# Values estimated by a neural network for real and hypothetical materials

Calculations on P6/mmm TaB2 (0001) covered by Pm-3m Rb3AuO (110) with ML-r²SCAN+rVV10 (remark: this method failed a lab check) yield a work of separation of 0.7 J m-2.

Calculations on Cl2CuH4Na2Ni (Fm-3m, #225) with ML-r2SCAN meta-GGA yield a rigidity modulus of 26 GPa.